Estimates, from a fitted model

At room temperature the ML-estimated bulk modulus of Zn0.99Mn0.01O2H2 is approximately 37.4 GPa. Bear in mind that NBr has an ML-estimated static dielectric constant of 3.37.